ML estimates for materials that may not exist (not calculations):

Calculations on amorphous Ga48Sn26In26 oxide with ML-r²SCAN+rVV10 (remark: a learned potential made the glass) yield an E_form of -1.87 eV per atom.